| Crystal | Theory | Result |
|---|---|---|
| InGaAs (50% In)/InAlAs (43.75% In), strained to In$_{0.25}$Ga$_{0.75}$As (001) | ML-HSE06+SOC | estimated band gap E$_g$ of In$_{0.5}$Ga$_{0.5}$As 0.73 eV |
| AlGaSb (12.5% Al)/InAlAs (6.25% In), strained to In$_{0.75}$Al$_{0.25}$As (001) | ML-HSE06+SOC | estimated band gap E$_g$ of Al$_{0.125}$Ga$_{0.875}$Sb 0.77 eV |
| Al$_{0.5625}$Ga$_{0.4375}$As$_{0.0625}$Sb$_{0.9375}$/Al$_{0.25}$Ga$_{0.75}$As$_{0.4375}$Sb$_{0.5625}$, strained to InP (001) | ML-HSE06+SOC | estimated band gap E$_g$ of Al$_{0.5625}$Ga$_{0.4375}$As$_{0.0625}$Sb$_{0.9375}$ 1.02 eV |
| In$_{0.625}$Ga$_{0.375}$As$_{0.6875}$P$_{0.3125}$/GaAsSb (43.75% Sb), strained to GaAs (110) | ML-HSE06+SOC | estimated band gap E$_g$ of In$_{0.625}$Ga$_{0.375}$As$_{0.6875}$P$_{0.3125}$ 0.94 eV |
| InGaAs (25% In)/In$_{0.3125}$Al$_{0.375}$Ga$_{0.3125}$As$_{0.6875}$Sb$_{0.3125}$, strained to In$_{0.25}$Ga$_{0.75}$As (001) | ML-HSE06+SOC | estimated band gap E$_g$ of In$_{0.25}$Ga$_{0.75}$As 0.87 eV |
| SiSn (3.125% Sn)/SiGe (34.375% Ge), strained to Si (110) | ML-HSE06+SOC | estimated band gap E$_g$ of Si$_{0.96875}$Sn$_{0.03125}$ 0.94 eV |
| InGaSb (43.75% In)/InAlSb (37.5% In), strained to GaSb (001) | ML-HSE06+SOC | estimated band gap E$_g$ of In$_{0.4375}$Ga$_{0.5625}$Sb 0.329 eV |
| In$_{0.25}$Ga$_{0.75}$As$_{0.625}$Sb$_{0.375}$/GaP, strained to GaAs (001) | ML-HSE06+SOC | estimated band gap E$_g$ of In$_{0.25}$Ga$_{0.75}$As$_{0.625}$Sb$_{0.375}$ 0.58 eV |
| In0.4375Ga0.5625P0.3125Sb0.6875/Si on Si0.6875Ge0.3125(001) | ML-HSE06+SOC | estimated band gap E$_g$ of In$_{0.4375}$Ga$_{0.5625}$P$_{0.3125}$Sb$_{0.6875}$ 0.326 eV |
| AlAs/Al$_{0.875}$Ga$_{0.125}$As$_{0.8125}$P$_{0.1875}$, strained to GaAs (001) | ML-HSE06+SOC | estimated band gap E$_g$ of AlAs 1.98 eV |
| InGaN (12.5% In)/InAlN (18.75% In), strained to In$_{0.25}$Al$_{0.75}$N (10−10) | ML-HSE06+SOC | estimated band gap E$_g$ of In$_{0.125}$Ga$_{0.875}$N 2.78 eV |
| In$_{0.1875}$Ga$_{0.8125}$As$_{0.625}$Sb$_{0.375}$/Al$_{0.25}$Ga$_{0.75}$As$_{0.4375}$P$_{0.5625}$, strained to In$_{0.1875}$Al$_{0.8125}$As (001) | ML-HSE06+SOC | estimated band gap E$_g$ of In$_{0.1875}$Ga$_{0.8125}$As$_{0.625}$Sb$_{0.375}$ 0.62 eV |
| In0.625Ga0.375As0.875Sb0.125/In0.8125Ga0.1875As on GaSb(001) | ML-HSE06+SOC | estimated band gap E$_g$ of In$_{0.625}$Ga$_{0.375}$As$_{0.875}$Sb$_{0.125}$ 0.164 eV |
| AlAsP (93.75% P)/In$_{0.5}$Al$_{0.3125}$Ga$_{0.1875}$As, strained to In$_{0.25}$Al$_{0.75}$As (001) | ML-HSE06+SOC | estimated band gap E$_g$ of AlAs$_{0.0625}$P$_{0.9375}$ 1.65 eV |
| InGaP (75% In)/GaAs, strained to GaAs (001) | ML-HSE06+SOC | estimated band gap E$_g$ of In$_{0.75}$Ga$_{0.25}$P 1.61 eV |
| In0.5Al0.0625Ga0.4375As/In0.125Al0.0625Ga0.8125As0.375P0.625 on InP(110) | ML-HSE06+SOC | estimated band gap E$_g$ of In$_{0.5}$Al$_{0.0625}$Ga$_{0.4375}$As 0.75 eV |
| GaAs/Al0.4375Ga0.5625As on AlP(001) | ML-HSE06+SOC | estimated band gap E$_g$ of GaAs 1.44 eV |
| In$_{0.5625}$Al$_{0.4375}$As$_{0.5}$Sb$_{0.5}$/InGaSb (37.5% In), strained to GaSb (001) | ML-HSE06+SOC | estimated band gap E$_g$ of In$_{0.5625}$Al$_{0.4375}$As$_{0.5}$Sb$_{0.5}$ 0.92 eV |
| CdSSe (6.25% Se)/ZnSSe (56.25% Se), strained to ZnSe (001) | ML-HSE06+SOC | estimated band gap E$_g$ of CdS$_{0.9375}$Se$_{0.0625}$ 1.95 eV |
| GaAs/In$_{0.25}$Al$_{0.75}$As$_{0.6875}$Sb$_{0.3125}$, strained to In$_{0.4375}$Al$_{0.5625}$As (110) | ML-HSE06+SOC | estimated band gap E$_g$ of GaAs 0.63 eV |
| AlGaSb (6.25% Al)/InAlAs (31.25% In), strained to InP (001) | ML-HSE06+SOC | estimated band gap E$_g$ of Al$_{0.0625}$Ga$_{0.9375}$Sb 0.68 eV |
| InGaAs (81.25% In)/In$_{0.875}$Al$_{0.125}$As$_{0.25}$P$_{0.75}$, strained to GaAs (001) | ML-HSE06+SOC | estimated band gap E$_g$ of In$_{0.8125}$Ga$_{0.1875}$As 0.447 eV |
| Al$_{0.1875}$Ga$_{0.8125}$As$_{0.75}$P$_{0.25}$/AlAs, strained to GaAs (001) | ML-HSE06+SOC | estimated band gap E$_g$ of Al$_{0.1875}$Ga$_{0.8125}$As$_{0.75}$P$_{0.25}$ 1.73 eV |
| CdTe/In$_{0.5625}$Ga$_{0.4375}$As$_{0.5}$Sb$_{0.5}$, strained to In$_{0.9375}$Ga$_{0.0625}$As (110) | ML-HSE06+SOC | estimated band gap E$_g$ of CdTe 0.96 eV |